## Pb(111) on NiSi(210) (MnP structure)
ML-r2SCAN+rVV10 results
remark: this method failed a lab check
Young–Dupré contact angle: 0 degrees

## N-terminated Ti3AlN (001) with a Pt3Sn (111) overlayer
ML-r2SCAN+rVV10 results
remark: this method failed a lab check
Young–Dupré contact angle: 14 degrees

## LiCl (001) with a TiN (001) overlayer
ML-r2SCAN+rVV10 results
remark: this method failed a lab check
Young–Dupré contact angle: 145 degrees

## CuAlO2 (01−12) with a Mo (110) overlayer
ML-r2SCAN+rVV10 results
remark: this method failed a lab check
Young–Dupré contact angle: 112 degrees

## Al3Sc(111) on S-ended Ti2SC(0001) (211 MAX structure)
ML-r2SCAN+rVV10 results
remark: this method failed a lab check
Young–Dupré contact angle: 73 degrees

## Cd(0001) on Nb-ended NbB2(0001) (aluminium diboride structure)
ML-r2SCAN+rVV10 results
remark: this method failed a lab check
Young–Dupré contact angle: 0 degrees

## CaTiO3 (001) with an Ir (001) overlayer
ML-r2SCAN+rVV10 results
remark: this method failed a lab check
Young–Dupré contact angle: 125 degrees

## CeO2 (110) with a Pb (111) overlayer
ML-r2SCAN+rVV10 results
remark: this method failed a lab check
Young–Dupré contact angle: 30 degrees